To the reader: each result here is what a machine-learned model estimates the named functional would give, not a calculation or measurement. Some random noise has been added.

Next is Zr at a site normally held by Si immediately neighbouring substitutional Al on the Si site in silicon, where ML-predicted HSE06 puts the pair stabilization energy (energy saved by combining two neutral defects into a neutral complex) at 0.8 eV.
For Sc substituting for Ge directly beside Br at a site normally held by Ge in SiGe, ordered as zinc blende (the real alloy is random), the binding energy (energy released when two neutral defects form a neutral pair) expected from ML-predicted HSE06 is 1.2 eV.
Here the pair dissociation energy (energy needed to split the neutral pair into isolated neutral defects) for the Se_Si substitutional defect paired with Sr on the Si sublattice at nearest-neighbour distance in SiGe is given by ML-predicted HSE06 as 1.6 eV.
The ML-predicted HSE06 result for the neutral-interstitial binding energy of germanium containing Cu at an interstitial site attached to a single InV defect is 2.9 eV.
In the case of Ge (Fd-3m) with an extra vanadium atom between lattice sites sitting right next to Sb at a site normally held by Ge, the defect-pair binding energy (all species neutral, positive for attraction) from ML-predicted HSE06 is 0.4 eV.
Entry for La at a site normally held by Ge immediately neighbouring Hf occupying one Si site in SiGe: ML-predicted HSE06 neutral-pair binding energy (positive when the pair is more stable than its separate neutral parts) = 2.6 eV.
The predicted interstitial-to-cluster binding energy for a dopant-vacancy complex of composition SbV in Si with the H_i defect attached (remark: all defects neutral), using ML-predicted HSE06, is 2.26 eV.
When the complex formed when the C_i defect joins a monovacancy with two Ga substituted in its first shell in germanium is treated with ML-predicted HSE06, the sequential binding energy (energy with which the preformed neutral cluster holds one further neutral interstitial) is about 5.25 eV.
Turning to the complex formed when an extra Pt atom between lattice sites joins a vacancy with two B on neighbouring lattice sites in silicon (remark: all defects neutral), the ML-predicted HSE06 interstitial-to-cluster binding energy amounts to 4.63 eV.
In the ML-predicted HSE06 description of a single B interstitial paired with a substitutional Ag atom at nearest-neighbour distance in Ge, the binding energy (drop in energy from two distant neutral defects to one neutral pair) is 2.6 eV.
We consider the 1NN complex of the Au interstitial with the Cl_i defect in Si, for which the ML-predicted HSE06 pair stabilization energy (energy saved by combining two neutral defects into a neutral complex) is 1.0 eV.
For a system consisting of the complex formed when interstitial Hf joins a complex of one vacancy and one N on adjoining lattice sites in Ge (Fd-3m), the ML-predicted HSE06 interstitial trapping energy (energy before capture minus energy after, neutral charge states throughout) is 5.2 eV.
